# ML estimates for known or invented materials (not simulated directly)

ML-r2SCAN with hybrid band edges gives the interface between amorphous Hf0.9Si0.1O1.45N0.36 and Si (remark: a learned potential made the glass; this method failed a lab check) a conduction-edge offset (Hf0.9Si0.1O1.45N0.36 relative to Si) of 1.25 eV.

ML-r2SCAN with hybrid band edges gives amorphous Al0.5In0.5O0.91N0.39 on GaN (remark: a learned potential made the glass; this method failed a lab check) a conduction-edge offset (Al0.5In0.5O0.91N0.39 relative to GaN) of -0.64 eV.

ML-r2SCAN with hybrid band edges predicts that the interface between amorphous Tm2O3 and 1L MoTe2 (remark: a learned potential made the glass; this method failed a lab check; 4f levels left out) has a conduction-edge offset (Tm2O3 relative to MoTe2) of 2.65 eV.

ML-r2SCAN with hybrid band edges predicts that the interface between amorphous Mg0.6Be0.4O and 4H-SiC (remark: a learned potential made the glass; this method failed a lab check) has a conduction-edge offset (Mg0.6Be0.4O1 relative to 4H-SiC) of 0.59 eV.